Estimates, from a fitted model

For each compound: ML-estimated highest phonon frequency [cm⁻¹]; ML-estimated linear thermal expansion coefficient [10⁻⁶/K]; ML-estimated average volume per atom [Å³]
Na₂HfC₂O₇ (P1̄) is 1500, 19.3, 11.72
LuAs₀.₇₅Sb₀.₂₅ is 200, 10.2, 24.2
chromium dysprosium niobium oxide (Cr₀.₉DyNb₀.₁O₄) is 860, 6.3, 13.24
niobium cerium boride (Nb₀.₉Ce₀.₁B₂) is 860, 6.7, 9.56
Cs₂ReMn(PN)₆ is 1000, 11.6, 16.90
ClBr is 410, 50.4, 30.6
aluminum nickel tungsten sulfide (Al₂NiWS₆) is 480, 10.6, 17.93
titanium palladium antimonide (TiPdSb) is 240, 13.3, 18.35
titanium magnesium nitride (Ti₀.₆₅Mg₀.₃₅N) is 620, 9.7, 9.81
H₂La₂Pt₃O₁₀ is 1500, 9.6, 11.99
TmCr₃(BO₃)₄ (R32) is 1300, 5.8, 9.47
barium strontium carbide (Ba₀.₈₅Sr₀.₁₅C₂) is 1900, 14.9, 22.5
CuSe2F is 330, 18.0, 19.15
Ti₀.₇₅Te₀.₂₅C₀.₉₅ is 860, 9.9, 12.46
Ca3LiCoMo5O17 is 940, 12.1, 13.10
Ti(TeO4)2 (P213) is 940, 3.9, 12.86
CoTe₂Cl is 270, 19.8, 23.6
Sb3W2Se3S2Br11 is 390, 26.2, 30.1
praseodymium dititanate is 770, 10.6, 12.41
SeAg₂Si₄ is 450, 10.3, 19.56
Br₃Co is 280, 27.8, 26.4
Y₄In₃ClO₁₀ is 690, 9.7, 14.28
Cd₂Te₃O₈ is 720, 13.5, 15.66
Sr2Fe0.72Ni0.28TeO6 (C2/m) is 760, 10.2, 12.47
Sc4SnTe3 is 230, 13.1, 25.2
Zn2Cr(AsO4)2 (P-1) is 920, 6.9, 12.86
RbAgC₂O₂ is 1800, 23.6, 17.65
calcium tungsten oxide (Ca₂WO₅) is 890, 11.1, 12.93
MnNO is 1200, 14.2, 12.15
CsScS2 is 350, 15.8, 25.8
zirconium boride (Zr₅B₆) is 690, 6.6, 12.65
potassium rubidium zinc phosphide (K₃.₄Rb₀.₆ZnP₂) is 400, 30.3, 34.7